Surrogate-model predictions

With ML-estimated r²SCAN+rVV10, we obtain for the Cu(100) (Fm-3m)/CuAl2(211) (I4/mcm) interface a work of separation of 3.18 J/m².
With ML-estimated r²SCAN+rVV10, we obtain for Pm-3n Mo3Si(110) on Ibam Ba2ZnBi2(010) (remark: this method failed a lab check: work of separation) a work of separation of 1.61 J/m².
With ML-estimated r²SCAN+rVV10, we obtain for the ZnAs(001) (Pbca)/Pd3P2S8(0001) (P-3m1) interface a work of separation of 0.33 J/m².
Calculations on the Si3N4(0001) (P6_3/m)/HfS2(0001) (P-3m1) interface with ML-estimated r²SCAN+rVV10 yield a work of separation of 0.41 J/m².
Calculations on the Ca2AsI(10-11) (R-3m)/Ca2PI(0001) (R-3m) interface with ML-estimated r²SCAN+rVV10 yield a work of separation of 0.34 J/m².
Calculations on the CoPt(001) (P4/mmm)/CrB(021) (Cmcm) interface with ML-estimated r²SCAN+rVV10 yield a work of separation of 6.23 J/m².
With ML-estimated r²SCAN+rVV10, we obtain for the WN(0001) (P-6m2)/LaPt2(111) (Fd-3m) interface a work of separation of 4.86 J/m².
With ML-estimated r²SCAN+rVV10, we obtain for the Rh(100) (Fm-3m)/LiRhO2(0001) (R-3m) interface (remark: this method failed a lab check: work of separation) a work of separation of 0.99 J/m².